Values estimated by a neural network (not calculations):

Compound & Space group & System & Functional & 90% thermal conductivity accumulation frequency [cm-1] \\
\hline
MgSbO(PO$_4$) & P-1, No. 2 & at 300 kelvin & ML-r2SCAN+U & 221 \\
SrTaF$_7$ & Pa-3, No. 205 & at 300 kelvin & ML-r2SCAN meta-GGA & 246 \\
KAlBi & P2$_1$/c, No. 14 & at 300 kelvin & ML-r2SCAN meta-GGA & 73 \\
HfGeS$_3$ & Pnma, No. 62 & at 300 kelvin & ML-r2SCAN+rVV10 & 112 \\
Ag$_2$MnSnS$_4$ & I-4, No. 82 & at 300 kelvin & ML-r2SCAN+rVV10 & 94 \\
In6Ni3Te4O8 & P-1 & at 300 K & ML-r2SCAN+U & 138 \\
Rb$_2$PaNp$_2$Se$_6$ & C2/m, No. 12 & at 300 kelvin & ML-r2SCAN meta-GGA & 74 \\
Ag$_2$MgGeTe$_4$ & I-42m, No. 121 & at 300 kelvin & ML-r2SCAN+rVV10 & 78 \\
EuBaB$_5$O$_{10}$ & P2$_1$/c, No. 14 & at 300 kelvin & ML-r2SCAN meta-GGA & 228 \\
Sr$_2$TaP$_3$ & C2/c, No. 15 & at 300 kelvin & ML-r2SCAN meta-GGA & 114 \\
AgCuCdGeSe$_4$ & I-4, No. 82 & at 300 kelvin & ML-r2SCAN+rVV10 & 77 \\
In2O(PO4) & P-1 & at 300 K & ML-r2SCAN meta-GGA & 159 \\